{"compound": "B2O3 (01−11) with a Cu3Au (111) overlayer", "method": "ML-r²SCAN+rVV10", "remark": "this method failed a lab check", "work of interfacial separation per unit area [J m-2]": 0.34}
{"compound": "Ta-terminated Ta2B (001) with a Pd (111) overlayer", "method": "ML-r²SCAN+rVV10", "remark": "this method failed a lab check", "work of interfacial separation per unit area [J m-2]": 5.52}
{"compound": "V-terminated VB2 (0001) with a Fe (110) overlayer", "method": "ML-r²SCAN+rVV10", "remark": "this method failed a lab check", "work of interfacial separation per unit area [J m-2]": 5.34}
{"compound": "ReB2 (10−10) with a Ni (111) overlayer", "method": "ML-r²SCAN+rVV10", "remark": "this method failed a lab check", "work of interfacial separation per unit area [J m-2]": 4.88}
{"compound": "rutile-type GeO2 (110) with a Pt (001) overlayer", "method": "ML-r²SCAN+rVV10", "remark": "this method failed a lab check", "work of interfacial separation per unit area [J m-2]": 1.29}
{"compound": "Li2O (110) with a Ni (001) overlayer", "method": "ML-r²SCAN+rVV10", "remark": "this method failed a lab check", "work of interfacial separation per unit area [J m-2]": 1.53}
{"compound": "CaO (001) with a CuPd (110) overlayer", "method": "ML-r²SCAN+rVV10", "remark": "this method failed a lab check", "work of interfacial separation per unit area [J m-2]": 1.11}
{"compound": "Ta3N5 (110) with a Mg (0001) overlayer", "method": "ML-r²SCAN+rVV10", "remark": "this method failed a lab check", "work of interfacial separation per unit area [J m-2]": 1.26}
{"compound": "RhSi (110) with a Cr (110) overlayer", "method": "ML-r²SCAN+rVV10", "remark": "this method failed a lab check", "work of interfacial separation per unit area [J m-2]": 3.83}
{"compound": "Rh(001) on N-ended TaN(0001) (tungsten carbide structure)", "method": "ML-r²SCAN+rVV10", "remark": "this method failed a lab check", "work of interfacial separation per unit area [J m-2]": 4.02}
{"compound": "SrMoO4 (001) with a W (110) overlayer", "method": "ML-r²SCAN+rVV10", "remark": "this method failed a lab check", "work of interfacial separation per unit area [J m-2]": 1.58}
{"compound": "Mo2C (110) with a TiN (001) overlayer", "method": "ML-r²SCAN+rVV10", "remark": "this method failed a lab check", "work of interfacial separation per unit area [J m-2]": 2.91}
{"compound": "V(110) on In2O3(11−20) (corundum structure)", "method": "ML-r²SCAN+rVV10", "remark": "this method failed a lab check", "work of interfacial separation per unit area [J m-2]": 4.29}
{"compound": "La-terminated La2SiO5 (010) with a Pb (111) overlayer", "method": "ML-r²SCAN+rVV10", "remark": "this method failed a lab check", "work of interfacial separation per unit area [J m-2]": 0.49}
{"compound": "TaB (111) with a Sb (0001) overlayer", "method": "ML-r²SCAN+rVV10", "remark": "this method failed a lab check", "work of interfacial separation per unit area [J m-2]": 1.38}
{"compound": "MoN (10−10) with an In (101) overlayer", "method": "ML-r²SCAN+rVV10", "remark": "this method failed a lab check", "work of interfacial separation per unit area [J m-2]": 1.28}
{"compound": "YB6 (111) with a Pb (001) overlayer", "method": "ML-r²SCAN+rVV10", "remark": "this method failed a lab check", "work of interfacial separation per unit area [J m-2]": 0.74}
{"compound": "Tl(0001) on CaF2(111) (fluorite structure)", "method": "ML-r²SCAN+rVV10", "remark": "this method failed a lab check", "work of interfacial separation per unit area [J m-2]": 0.28}
{"compound": "rock salt-type TaN (110) with a RuAl (110) overlayer", "method": "ML-r²SCAN+rVV10", "remark": "this method failed a lab check", "work of interfacial separation per unit area [J m-2]": 4.15}
{"compound": "polar orthorhombic hafnia-type ZrO2 (210) with a Sb (0001) overlayer", "method": "ML-r²SCAN+rVV10", "remark": "this method failed a lab check", "work of interfacial separation per unit area [J m-2]": 0.47}
{"compound": "NaF (110) with a La (001) overlayer", "method": "ML-r²SCAN+rVV10", "remark": "this method failed a lab check", "work of interfacial separation per unit area [J m-2]": 0.79}
{"compound": "Ta-terminated Ta2N (0001) with a TiAl (101) overlayer", "method": "ML-r²SCAN+rVV10", "remark": "this method failed a lab check", "work of interfacial separation per unit area [J m-2]": 4.77}
{"compound": "SrHfO3 (001) with a Ce (001) overlayer", "method": "ML-r²SCAN+rVV10", "remark": "this method failed a lab check", "work of interfacial separation per unit area [J m-2]": 1.67}
{"compound": "Sr(111) on Sn-ended Ti2SnC(0001) (211 MAX structure)", "method": "ML-r²SCAN+rVV10", "remark": "this method failed a lab check", "work of interfacial separation per unit area [J m-2]": 1.97}
{"compound": "SnO2 (101) with a Pd (001) overlayer", "method": "ML-r²SCAN+rVV10", "remark": "this method failed a lab check", "work of interfacial separation per unit area [J m-2]": 1.91}
{"compound": "anatase-type TiO2 (001) with a Pt (111) overlayer", "method": "ML-r²SCAN+rVV10", "remark": "this method failed a lab check", "work of interfacial separation per unit area [J m-2]": 1.19}
{"compound": "Mo(110) on SiC(10−10) (4H structure)", "method": "ML-r²SCAN+rVV10", "remark": "this method failed a lab check", "work of interfacial separation per unit area [J m-2]": 4.08}
{"compound": "RuO2 (110) with a Hf (0001) overlayer", "method": "ML-r²SCAN+rVV10", "remark": "this method failed a lab check", "work of interfacial separation per unit area [J m-2]": 5.80}
{"compound": "Pt2Si (112) with a Sn (100) overlayer", "method": "ML-r²SCAN+rVV10", "remark": "this method failed a lab check", "work of interfacial separation per unit area [J m-2]": 1.93}
{"compound": "W2B (101) with a Ni (001) overlayer", "method": "ML-r²SCAN+rVV10", "remark": "this method failed a lab check", "work of interfacial separation per unit area [J m-2]": 5.21}
{"compound": "ReB2 (10−10) with a La (001) overlayer", "method": "ML-r²SCAN+rVV10", "remark": "this method failed a lab check", "work of interfacial separation per unit area [J m-2]": 3.67}
{"compound": "Mo2C (111) with an Ir (111) overlayer", "method": "ML-r²SCAN+rVV10", "remark": "this method failed a lab check", "work of interfacial separation per unit area [J m-2]": 4.19}